Within ML-r2SCAN meta-GGA, RuSbS [Pca21, #29] is found to have a vibrational contribution to the free energy at 100 K of 39.6 meV/atom. Within ML-r2SCAN meta-GGA, MgZnF4 [C2/c] is found to have a vibrational contribution to the free energy at 100 K of 52.5 meV/atom.